A fitted model's guesses for real and hypothetical materials (not first-principles results):

When Ag(111) in contact with YF3(111) is calculated with ML-r2SCAN+rVV10 with HSE06 band edges, the n-SBH is 4.3 eV.
We ran ML-r2SCAN+rVV10 with HSE06 band edges on Os(0001) in contact with SnO2(110) and found that its n-SBH is 0.1 eV.
We ran ML-r2SCAN+rVV10 with HSE06 band edges on Cu(001) on La-ended La2SiO5(010) (X1 oxyorthosilicate structure) and found that its n-SBH is 2.3 eV.
When Cu(111) on TiO2(001) (brookite structure) is calculated with ML-r2SCAN+rVV10 with HSE06 band edges, the n-SBH is 0.5 eV.
When Ir(001) in contact with SrHfO3(001) is calculated with ML-r2SCAN+rVV10 with HSE06 band edges, the n-SBH is 2.5 eV.
When TiAl(101) in contact with MgGa2O4(001) is calculated with ML-r2SCAN+rVV10 with HSE06 band edges, the n-SBH is 0.8 eV.
When Au(111) in contact with Y2SiO5(001) is calculated with ML-r2SCAN+rVV10 with HSE06 band edges, the n-SBH is 4.2 eV.
We ran ML-r2SCAN+rVV10 with HSE06 band edges on Os(0001) in contact with MgF2(110) and found that its n-SBH is 3.3 eV.